Machine-learning estimates, not calculations

formula & functional & W_sep [J/m²] \\
\hline
chrome carbide (001) covered by nickel arsenide (10-10) & ML-r²SCAN+rVV10 & 2.88 \\